# Surrogate-model predictions for real and hypothetical materials (not simulated directly)

Compound  Space group  Method  Lowest photon energy with direct absorption coefficient α_dir ≥ 1 μm⁻¹ [eV]
monoclinic Au7GeLi7O18Si  C2/c  ML-r2SCAN shifted to the HSE06 gap  3.5
orthorhombic CeFO4V  Pnma  ML-r2SCAN+U shifted to the HSE06 gap  3.4
monoclinic CaS3Si  P21/c  ML-r2SCAN+rVV10 shifted to the HSE06 gap  4.2
orthorhombic Cd3MgO16Sr12  Pmm2  ML-r2SCAN shifted to the HSE06 gap  3.6